crystal, theory, remark, mass density (ρ) [g/cm^3]
amorphous As₂₃Ge₃₉Te₂₆Se₁₂, ML-r2SCAN+rVV10, a learned potential made the glass, 5.15